Predictions of a model fitted to DFT (not calculations).

| formula | symmetry | functional | stiffness coefficient c11 [GPa] |
|---|---|---|---|
| La3ZnFe3Cu2Ge6 | #10 | ML-r²SCAN | 166 |
| La2MgNi2Al3 | #8 | ML-r²SCAN | 114 |
| CeRu2Ge2 | #139 | ML-r²SCAN | 228 |
| Ca2MgScO6 | P21/c | ML-r²SCAN | 207 |
| Hf2Zr5Sn2MoC6 | #166 | ML-r²SCAN | 355 |
| ZrZn6Co2NiPt2 | P-3m1 | ML-r²SCAN | 245 |
| RhGa3 | #139 | ML-r²SCAN | 159 |
| Sb3MgGaS7 | #173 | ML-r²SCAN | 61 |
| ordered BeGe0.5Si0.5As2 | #82 | ML-r²SCAN | 146 |
| Hg3CdTe4 | P-43m | ML-r2SCAN+rVV10 | 50 |
| LiYC6Te2 | #11 | ML-r²SCAN | 217 |
| Ti4GaAg8W | #160 | ML-r²SCAN | 183 |